tetragonal YCoCH (P42/mmc), (112) facet by ML-RPBE → vacuum work function 3.1 eV
monoclinic La8RuSn2 (C2/m), (401) facet by ML-DFT-r2SCAN → vacuum work function 2.8 eV